Values estimated by a neural network for possibly hypothetical materials:

When R-3m NaHoS2(10-14) on P42/mnm TiO2(100) is calculated with ML-r2SCAN+rVV10 with HSE06 band edges (remark: 4f levels left out), the valence band offset E_v(NaHoS2) − E_v(TiO2) is 1.99 eV.
When a neutral silicon-site vacancy (VSi) in GdMnSi (gadolinium manganese silicide) (space group Pnma, orthorhombic) (Si-rich) is calculated with ML-r²SCAN, the E_f is 3.05 eV.